Properties predicted by machine learning for materials that may not exist:

[ML-r2SCAN+rVV10] Cu(001) on KBr(110) (rock salt structure) (remark: this method failed a lab check): work of separation = 0.5 J/m2